These calculated values have been blurred a little, so none is exact.

In the case of Ta substituting for Hf neighboring N substituting for O in ordered Hf0.5Zr0.5O2 (No. 7, ordered alloy structure), the (2+/0) transition level above the valence band from approximate r²SCAN is 0.97 eV.
With the approximate HSE06 functional, the (1+/0) donor level above the valence band for a vacancy on the Ge sublattice in zinc-blende Si0.5Ge0.5 (ordered alloy structure) (remark: v_Ge(+1) can rearrange into a lower defect; v_Ge(0) can rearrange into a lower defect; at or just beyond a band edge in HSE06) works out to about -0.78 eV.
For Zr on Hf's site next to interstitial Li in monoclinic HfO2 (P21/c) (remark: some electrons of Zr_Hf–Li_i(0) may be the host's own), the (1+/0) donor level above the valence band expected from approximate HSE06 is about 4.73 eV.
The approximate PBE0 number for the (3+/2+) triple donor level above the valence band of Hf substituting for Ga neighboring C substituting for O in β-Ga2O3 (remark: the host may rearrange around C_O–Hf_Ga(+3); the host may rearrange around C_O–Hf_Ga(+2)) is about 2.7 eV.
The approximate HSE06 number for the (1+/0) donor level above the valence band of antisite N on the O sublattice in sinoite (Si2N2O) is about 0.3 eV.
Applied to a vacancy on the O sublattice neighboring Al substituting for Y in cubic Y2O3, approximate r²SCAN gives the (1−/2−) double acceptor level above the valence band as 4.69 eV.
This section concerns Ge on La's site next to Y on La's site in hexagonal La2O3 (P-3m1) (remark: Ge_La–Y_La(-1) has rearranged away from the named sites; the host may rearrange around Ge_La–Y_La(-1); the host may rearrange around Ge_La–Y_La(-3)), whose (1−/3−) transition level above the valence band in approximate HSE06 is about 4.55 eV.
The approximate PBE0 functional places the (1+/0) donor level above the valence band for Lu on Hf's site next to Y on Hf's site in monoclinic HfO2 (P21/c) (remark: the host may rearrange around Lu_Hf–Y_Hf(+1)) at 0.7 eV.
As for substitutional S neighboring substitutional Ge in diamond cubic Si, the (1+/0) donor level above the valence band with approximate HSE06 comes out at about 1.17 eV.
The approximate r²SCAN prediction for the (1+/0) donor level above the valence band of Cl on C's site next to interstitial H in 4H-SiC (P63mc) is about 1.7 eV.
With approximate r²SCAN, the (0/1−) acceptor level above the valence band for Mg substituting for Ga neighboring Ca substituting for Ga in wurtzite GaN (No. 186) is about 0.00 eV.
Result for Sr on Hf's site next to Ta on Hf's site in HfZrO4 (Pc, an ordered alloy) (remark: the host may rearrange around Sr_Hf–Ta_Hf(+1)), approximate HSE06 level, (1+/1−) transition level above the valence band: about 1.53 eV.
